These calculated values have been blurred a little, so none is exact

Calculations on a complex of Ca replacing a Ga atom and Ca replacing a Ga atom in wurtzite GaN with approximate HSE06 (remark: the host may rearrange around Ca_Ga–Ca_Ga(+1)) yield a binding energy for E_F pinned at the valence band's top of 1.01 eV.